Rough figures, taken from calculations and perturbed at random

Within approximate HSE06, Sn on Ga's site next to interstitial F in InGaZnO4 in P2/m (an ordered alloy) (remark: F_i can rearrange into a lower defect) is found to have a complex binding energy with E_F at mid-gap of 1.31 eV.
A single N vacancy paired with the V_Si defect at nearest-neighbour distance in β-Si3N4 was studied in approximate HSE06 (remark: v_Si can rearrange into a lower defect), where its binding energy for v_N(-1) + v_Si(-2) → v_N–v_Si(-3) equals 5.33 eV.
The V_Ga defect next to Se at a site normally held by As in zinc-blende GaAs was studied in approximate HSE06 (remark: v_Ga can rearrange into a lower defect), where its neutral-state association energy equals 1.91 eV.
Lanthanum replacing a hafnium atom paired with a silicon atom occupying a hafnium site in HfZrO4 in Pc (an ordered alloy) was studied in approximate HSE06 (remark: La_Hf–Si_Hf(-1) can rearrange into a lower defect), where its reaction energy gain for La_Hf(-1) + Si_Hf(0) → La_Hf–Si_Hf(-1) equals 0.25 eV.
Al on the Si sublattice paired with a single Cl atom replacing C at nearest-neighbour distance in 4H-SiC in P63mc was studied in approximate HSE06, where its Fermi-level-dependent binding energy at mid-gap equals 1.61 eV.
Within approximate HSE06, the 1NN complex of Ga occupying one Al site with a single O atom replacing N in wurtzite AlN is found to have a Fermi-level-dependent binding energy at mid-gap of -0.11 eV.
The Al_Si-P_Si pair in zircon-type HfSiO4 was studied in approximate HSE06, where its binding energy (positive if they attract) (Al_Si(0) + P_Si(+1) → Al_Si–P_Si(+1)) equals 0.13 eV.
The Y monovacancy next to a single Ca atom replacing Y in bixbyite Y2O3 was studied in approximate HSE06 (remark: Ca_Y–v_Y(-4) may not be converged), where its energy gain upon Ca_Y(-1) + v_Y(-3) → Ca_Y–v_Y(-4) equals -1.14 eV.
Substitutional C on the O sublattice paired with a F atom occupying an O site in monoclinic HfO2 in P21/c was studied in approximate HSE06 (remark: C_O–F_O(+5) may not be converged), where its pair binding energy at total charge +5 equals -1.01 eV.
Within approximate HSE06, the oxygen vacancy paired with interstitial hydrogen in alpha-quartz GeO2 (remark: v_O–H_i(+3) may not be converged) is found to have an equilibrium binding energy at the host's own trapped hole's level of -0.53 eV.
Within approximate HSE06, an extra N atom between lattice sites and Bi occupying one Si site side by side in silicon is found to have a Fermi-level-dependent binding energy at the valence band's top of -0.23 eV.
The B_Ge substitutional defect in the first coordination shell of interstitial F in diamond-cubic Ge was studied in approximate HSE06, where its energy gain upon B_Ge(-1) + F_i(-1) → B_Ge–F_i(-2) equals -0.52 eV.
N on O's site next to Na on Zn's site in wurtzite ZnO was studied in approximate HSE06 (remark: a level of Na_Zn may be missing), where its neutral-state association energy equals 1.16 eV.
Within approximate HSE06, F at an interstitial site paired with Mg occupying one Ga site at nearest-neighbour distance in alpha-GaN (remark: Mg_Ga–F_i can rearrange into a lower defect; F_i can rearrange into a lower defect) is found to have a binding energy with the Fermi level at the conduction band's bottom of 0.19 eV.
Within approximate HSE06, Zn substituting for Ga paired with one F atom in place of a host O atom at nearest-neighbour distance in monoclinic Ga2O3 is found to have a neutral-state association energy of 3.93 eV.